Machine-learned estimates follow: all values approximate what the named method would give, and none is a calculation or measurement. Some random noise has been added.

At the estimated HSE06 level, the interstitial-to-cluster binding energy for the Mo_i defect added to a vacancy decorated with four P on adjacent substitutional sites in silicon (remark: all defects neutral) is 1.9 eV.
Entry for an interface between Sr and Ge(111) containing Bi on the Ge sublattice (remark: an idealized interface): estimated r2SCAN dopant segregation energy = -1.06 eV.
Question: For rhombohedral LaAlO3 containing interstitial Cl and B on the Al sublattice as nearest neighbours, what is the neutral binding energy (referenced to the two isolated neutral defects, positive if pairing is favoured) in estimated HSE06? Answer: 2.13 eV.
We consider substitutional Au on the Ge site immediately neighbouring the Pd-on-Ge substitution in SiGe, for which the estimated HSE06 pair binding energy (energy of the isolated neutral defects minus that of the neutral pair) is 0.6 eV.
The estimated HSE06 result for the pair stabilization energy (energy saved by combining two neutral defects into a neutral complex) of a complex of Nb occupying one Ge site and substitutional Be at nearest-neighbour separation in germanium is 0.6 eV.
The value we adopt for the estimated r2SCAN segregation energy (final minus initial energy as the dopant leaves the semiconductor interior for the best interface site) of the Au interstitial at the interface between CuSe2 and Ge(111) (remark: an idealized interface) is -2.4 eV.
With the estimated r2SCAN+rVV10 functional, the separation energy per unit area (after relaxation, impurity kept on the side that minimizes the energy) for the Cu(111)/B-ended aluminium diboride-type HfB2(0001) junction incorporating 5.2e14 H atoms per square centimetre (remark: this method has passed no lab check, and failed one on pairs that react) works out to about 2.81 J/m2.
